Crystal	Symmetry	Functional	Absorptive part of the interband relative permittivity at 1.25 eV
Th4Sc5InHgO8	I4mm	ML-r2SCAN meta-GGA	13.5
rhombohedral UHoB24	R-3m	ML-r2SCAN meta-GGA	10.6